Estimates, from a fitted model

In addition, the ML-estimated formation enthalpy of Fm-3m K2FeF6 is -2.7 eV/at..
In addition, the ML-estimated formation enthalpy of Mg0.4Cd0.6S is -1.1 eV/at..
In addition, the ML-estimated formation enthalpy of ZnP is -0.31 eV/at..
In addition, the ML-estimated formation enthalpy of Cu0.184Ag0.736Ni2.07S4 is -0.35 eV/at..
In addition, the ML-estimated formation enthalpy of Li2HfGa2H8O10 is -1.8 eV/at..
In addition, the ML-estimated formation enthalpy of CeInO3 is -2.9 eV/at..
In addition, the ML-estimated formation enthalpy of Rb2CaGeCl8 is -1.9 eV/at..
In addition, the ML-estimated formation enthalpy of Cr3Sb is 0.08 eV/at..
In addition, the ML-estimated formation enthalpy of PtIn4 is -0.33 eV/at..
In addition, the ML-estimated formation enthalpy of LiH3MoO5 is -1.6 eV/at..
In addition, the ML-estimated formation enthalpy of Pnnm Mn2Ru is -0.13 eV/at..
In addition, the ML-estimated formation enthalpy of Tm2Ge4Te7 is -0.59 eV/at..
In addition, the ML-estimated formation enthalpy of In2W3O9 is -2.0 eV/at..
In addition, the ML-estimated formation enthalpy of CoI3 is -0.22 eV/at..
In addition, the ML-estimated formation enthalpy of ErAgF4 is -3.2 eV/at..
In addition, the ML-estimated formation enthalpy of YbRhCl3 is -1.7 eV/at..